Predictions of a model fitted to DFT:

compound & space group & method & predicted electronic band gap [eV] \\
\hline
Na$_{2}$ZnCuO$_{4}$ & P2/m, No. 10 & ML-HSE06 & 0.4 \\
Br1 I17 Ir1 Tl5 Zr6 & #119 & ML-HSE06 & 1.5 \\
YSb$_{2}$ & P2$_{1}$/m, No. 11 & ML-HSE06 & 0.0 \\
InAuS$_{2}$ & C2/m, No. 12 & ML-HSE06 & 1.7 \\